Neural-network predictions for known or invented materials.

ML-r2SCAN meta-GGA run on amorphous SiO2/HfO2 with an oxide layer of 75% Al and 25% Lu (remark: a learned potential made the glass; this method failed a lab check; the HfO2 is largely crystalline) finished: threshold voltage shift ΔV_th = 0.025 V
ML-r2SCAN meta-GGA run on a-SiO₂/TmO_x/a-HfO₂ (10.9×10¹⁴ Tm atoms/cm² in the interlayer) (remark: a learned potential made the glass; this method failed a lab check; the HfO2 is largely crystalline) finished: threshold voltage shift ΔV_th = -0.244 V
ML-r2SCAN meta-GGA run on amorphous SiO₂–HfO₂ dielectric stack whose Mg–Gd–O interlayer contains 3.6×10¹⁴ cations per square centimetre (50% Mg and 50% Gd) (remark: a learned potential made the glass; this method failed a lab check; the HfO2 is largely crystalline) finished: threshold voltage shift ΔV_th = -0.399 V
ML-r2SCAN meta-GGA run on a-SiO₂/a-HfO₂ (oxide layer: 75% Be + 25% Sr) (remark: a learned potential made the glass; this method failed a lab check; the HfO2 is largely crystalline) finished: threshold voltage shift ΔV_th = -0.315 V